Crystal & Symmetry & Functional & Maximum theoretical PV efficiency for a 0.5-micrometer-thick absorber (direct absorption only) [%] \\
\hline
BaRhPO6 & P312 & ML-r2SCAN shifted to the HSE06 gap & 26.2 \\
In$_2$Ba$_5$S$_6$O$_2$ & P2$_1$ & ML-r2SCAN shifted to the HSE06 gap & 0.8 \\
Ag$_5$PSe$_4$ & C2/m & ML-r2SCAN shifted to the HSE06 gap + SOC & 10.7 \\
LaOHBr$_2$ & R$\bar{3}$ & ML-r2SCAN+rVV10 shifted to the HSE06 gap & 0.0 \\
Rb2Li2ZrSe4 & C2/m & ML-r2SCAN shifted to the HSE06 gap & 25.5 \\
Ge$_3$P$_7$O$_8$F$_{25}$ & P2$_1$/m & ML-r2SCAN+rVV10 shifted to the HSE06 gap & 0.0 \\
AcNH$_5$ & Cmcm & ML-r2SCAN shifted to the HSE06 gap & 3.7 \\
Ba$_5$B$_4$WO$_{14}$ & P4/mnc & ML-r2SCAN shifted to the HSE06 gap & 0.0 \\